Calculated results with some random noise added

compound & space group & system & theory & remark & result \\
\hline
monoclinic Ga2O3 & - & nearest-neighbor pair of Li in place of one Ga atom and Hf in place of one Ga atom & approximate HSE06 & - & +1/0 level relative to the VBM 0.53 eV \\
ZnO & - & Zn-site Ca with an adjacent Zn vacancy with charge -2, wurtzite & approximate r2SCAN & - & long-range migration barrier (within the (0 0 1) plane) 1.16 eV \\
monoclinic HfO2 & P21/c & Mg on Hf's site next to W on Hf's site & approximate HSE06 & the host may rearrange around Mg_Hf–W_Hf(+2) & E(+2/0) − E_VBM 0.89 eV \\
rhombohedral LaAlO3 & - & nearest-neighbour configuration of a vacancy on the O sublattice and substitutional Si on the Al site & approximate HSE06 & - & transition level above valence band (+3/+2) 3.2 eV \\
2H-WS2 & - & first-neighbour pair formed by a single C atom replacing S and a single Ta atom replacing W & approximate HSE06 & - & fixed-charge binding energy (q = -2) -1.15 eV \\
GaP & F-43m & interstitial In diffusion, zinc-blende, charge +1 & approximate HSE06 & - & migration barrier (in all three dimensions) 1.26 eV \\
bulk 2H-MoS2 & - & N substituting for S next to Ta at a Mo site & approximate HSE06 & - & binding energy (positive if they attract) (between neutral defects) 0.71 eV \\
zinc-blende InP & - & O atom occupying a P site next to Se substituting for P & approximate HSE06 & - & pair binding energy at total charge +2 -0.29 eV \\
theta-Al2O3 & C2/m & single O vacancy and N occupying one O site on neighbouring sites & approximate HSE06 & a lower state of N_O–v_O(+2) may be missing & energy released by the reaction N_O(0) + v_O(+2) → N_O–v_O(+2) 0.15 eV \\
zinc-blende GaSb & F-43m & Be on Ga's site next to Zn on Ga's site & approximate HSE06 & - & binding energy (positive if they attract) (Fermi level at the conduction band's bottom) -0.07 eV \\
w-AlN & - & scandium on the aluminum site paired with the nitrogen vacancy & approximate HSE06 & - & +2/+1 ionization level above the VBM 0.99 eV \\
wurtzite GaN & - & C_N-Cd_Ga complex & approximate HSE06 & - & transition level for +2/-1 relative to the VBM 1.04 eV \\
HfZrO4 & Pc & first-neighbour pair formed by interstitial H and Ti on the Hf sublattice, an ordered alloy & approximate HSE06 & - & binding energy associated with Ti_Hf(-2) + H_i(-1) → Ti_Hf–H_i(-3) 0.15 eV \\
quartz (SiO2) & P3221 & F_O-Mg_Si complex & approximate HSE06 & - & binding energy (positive if they attract) (F_O(+1) + Mg_Si(-2) → F_O–Mg_Si(-1)) 4.23 eV \\
germanium & - & S on the Ge sublattice directly beside Al on the Ge sublattice & approximate HSE06 & - & ε(+1/0) above the valence band maximum 0.8 eV \\
SnO & P4/nmm & -2 state of C(i), tetragonal & approximate r2SCAN & In r2SCAN a form with the displaced host atom further from the guest, or the host further rearranged, lies up to 0.8 eV below the lowest compact form & rate-limiting migration barrier (within the (0 0 1) plane) 1.36 eV \\
MgO & Fm-3m & Al_Mg-N_O pair & approximate HSE06 & - & transition level below conduction band (+2/+1) 6.37 eV \\
monoclinic ZrO2 & - & C atom occupying an O site paired with N in place of one O atom & approximate HSE06 & C_O–N_O(+7) may not be converged; C_O(+6) may not be converged; a level of C_O–N_O may be missing & binding energy at E_F = the host's own trapped hole's level -4.48 eV \\
Y2O3 & - & Pd on interstitial sites [0], bixbyite & approximate r2SCAN & - & hopping barrier for long-range diffusion (in all three dimensions) 0.74 eV \\
4H-SiC & - & phosphorus replacing a carbon atom paired with sulfur replacing a carbon atom & approximate HSE06 & - & pair binding energy at total charge +1 0.14 eV \\
cubic GaAs & - & Si_Ga-Zn_Ga pair & approximate HSE06 & - & equilibrium binding energy at the valence band's top 0.44 eV \\
ZnTe & F-43m & first-neighbour pair formed by P substituting for Te and N on the Te sublattice & approximate HSE06 & - & binding energy with pair and constituents neutral 0.02 eV \\
h-BN & P63/mmc & nearest-neighbour pair of O substituting for N and one O atom in place of a host N atom & approximate HSE06 & - & +1/0 level, VBM-referenced 3.03 eV \\
beta-Si3N4 & P63/m & Al on Si's site next to Si on N's site & approximate HSE06 & Al_Si–Si_N(+4) may not be converged & ε(+4/+2) above the valence band maximum 0.43 eV \\
rhombohedral YOF & - & interstitial Ta carrying total charge +2, unpaired electrons: 1 & approximate r2SCAN & In r2SCAN the search met a form with two or more host atoms on other elements' sites, 2.2 eV under the path's top & migration barrier (within the (0 0 1) plane) 3.96 eV \\
InGaZnO4 & P2/m & Li occupying one Zn site paired with one W atom in place of a host In atom at nearest-neighbour distance, an ordered alloy & approximate HSE06 & - & binding energy (positive if they attract) (Li_Zn(-1) + W_In(+2) → Li_Zn–W_In(+1)) 1.08 eV \\
NiSi & Pnma & vacancy-mediated Ga_Ni (V_Ni partner), orthorhombic & approximate r2SCAN & - & long-range migration barrier (along [0 1 0]) 1.88 eV \\